# ML estimates for materials that may not exist (not simulated directly)

We ran ML-DFT-r2SCAN on the (111) surface of CdAl2Se4 (space group Fd-3m) (from the bulk band edges) and found that its IP is 6.14 eV. When CPtZr3 (space group No. 63) is calculated with ML-DFT-r2SCAN, the compression modulus is 165 GPa. When Pm-3m ZrRu(110) on P-6m2 GaSe(0001) is calculated with ML-r2SCAN+rVV10 with HSE06 band edges (remark: this method failed a lab check), the Schottky barrier height for electrons is 0.63 eV. We ran ML-r2SCAN+rVV10 on amorphous Lu45Hf32Al23 oxide (remark: a learned potential made the glass) and found that its formation energy is -3.65 eV per atom. When MgTaNbO6 (space group P21212) (at 300 K) is calculated with ML-DFT-r2SCAN, the monoisotopic lattice thermal conductivity is 4.9 W/m-K. When BiSbO3 (space group Pnma) is calculated with ML-DFT-r2SCAN, the electronic contribution to the dielectric constant is 5.66. We ran ML-r2SCAN+rVV10 with HSE06 band edges on the ZrO2(100) [P4_2/nmc]/BaAl2O4(0001) [P6_322] interface and found that its Ev(ZrO2) - Ev(BaAl2O4) is 0.25 eV. When AuH2Na (space group No. 166) is calculated with ML-DFT-r2SCAN, the CBM effective mass is 0.34 m₀.